Output of a DFT surrogate for materials that may not exist (not first-principles results).

Within ML-r2SCAN+rVV10, the (21-31) surface of Sr9Ca4C4O21 (R-3c) is found to have a VBM depth below vacuum of 4.01 eV. Within ML-r2SCAN meta-GGA, the (12-32) surface of AlBO3 (R-3c) is found to have a VBM depth below vacuum of 7.70 eV. The (001) facet of BAsS (Pnma, #62) was studied in ML-DFT-LDA, where its VBM depth below vacuum equals 5.35 eV. The (0001) facet of Ca<sub>2</sub>Rb<sub>2</sub>TeO<sub>6</sub> (R-3, #148) was studied in ML-r2SCAN meta-GGA, where its VBM depth below vacuum equals 2.61 eV. The (21-31) facet of HgGa<sub>2</sub>Ge<sub>3</sub>S<sub>7</sub> (R-3, #148) was studied in ML-r2SCAN+rVV10, where its VBM depth below vacuum equals 5.71 eV. The (100) facet of Ta<sub>4</sub>WTe<sub>4</sub>O<sub>21</sub> (P2/c, #13) was studied in ML-r2SCAN meta-GGA, where its VBM depth below vacuum equals 7.34 eV. Within ML-r2SCAN meta-GGA, the (100) facet of MoMgO<sub>4</sub> (I4<sub>1</sub>/amd, #141) is found to have a VBM depth below vacuum of 8.22 eV. Within ML-r2SCAN+rVV10, the (111) surface of Li2B2Se5 (Cmcm) is found to have a VBM depth below vacuum of 5.56 eV. Within ML-r2SCAN+U, the (24-1) facet of PuRb<sub>3</sub>F<sub>7</sub> (Cm, #8) is found to have a VBM depth below vacuum of 5.70 eV. The (001) facet of ZrNd<sub>2</sub>CaN<sub>4</sub> (I-4m2, #119) was studied in ML-r2SCAN meta-GGA (remark: 4f levels left out), where its VBM depth below vacuum equals 3.14 eV. Within ML-r2SCAN meta-GGA, the (11-2) facet of Nb<sub>2</sub>BaRb<sub>2</sub>O<sub>7</sub> (C2/m, #12) is found to have a VBM depth below vacuum of 4.92 eV. Within ML-r2SCAN meta-GGA, the (111) surface of Cs2SiH6 (Fm-3m) is found to have a VBM depth below vacuum of 3.86 eV. Within ML-r2SCAN meta-GGA, the (0001) facet of Nb<sub>6</sub>Mg<sub>3</sub>Si<sub>4</sub>O<sub>26</sub> (P-62m, #189) is found to have a VBM depth below vacuum of 7.48 eV. Within ML-r2SCAN meta-GGA, the (11-20) facet of CaBa<sub>2</sub>C<sub>2</sub>N<sub>4</sub> (R-3m, #166) is found to have a VBM depth below vacuum of 3.14 eV. The (100) facet of UO<sub>6</sub>Mo (P-1, #2) was studied in ML-r2SCAN+rVV10, where its VBM depth below vacuum equals 8.62 eV. Within ML-r2SCAN+rVV10, the (001) facet of BeFrF<sub>3</sub> (Pnma, #62) is found to have a VBM depth below vacuum of 7.60 eV.